Estimates, from a fitted model

# ML-estimated band-gap energy [electron volts]; ML-estimated formation enthalpy [eV/atom]; ML-estimated Debye temperature [kelvins]
CaHN | 3.26, -0.86, 471
SbSeBr0.9I0.1 | 1.83, -0.41, 146
Ba0.45LaMg0.55AgS3 | 2.50, -1.76, 266
Ba2Sb2O7 | 3.83, -2.40, 439
Na0.33Zn0.67Ge1.1Ga0.9N3 | 3.02, -0.46, 555
In0.95Ga0.4As0.6P0.05 | 0.44, -0.15, 207
CrS8V4 | 0.26, -1.09, 404
Ag2Se3Si | 1.86, -0.34, 178